Estimated by a model fitted to DFT

Q: What does ML-HSE06 give for the F–Na complex (F_O–Naᵢ) in monoclinic hafnium dioxide (remark: shallow levels aren't counted)?
A: The trap level Et − Ev (0/-1) is 5.6 eV.

Task: estimate the ML-predicted HSE06 result for the B–Na complex (B_Si–Naᵢ) in 3C-carborundum.
Answer: binding energy of the complex (B_Si⁻¹ + Naᵢ⁺¹ -> (B_Si–Naᵢ)⁰, > 0 is attractive) 0.96 eV

Task: estimate the ML-predicted HSE06 result for the As–Hf complex (As_Al–Hf_Al) in corundum (aluminium oxide).
Answer: binding energy of the complex (As_Al⁻² + Hf_Al⁺¹ -> (As_Al–Hf_Al)⁻¹, > 0 is attractive) 2.06 eV